Learned estimates of DFT results for real and hypothetical materials (not first-principles results)

1. NaPH₄C₂O₅ [P2₁/c]: ML-r2SCAN+rVV10 m_h 13.5 m_e
2. Sr2Ag2OSF2 [P4mm]: ML-r²SCAN m_h 1.22 m_e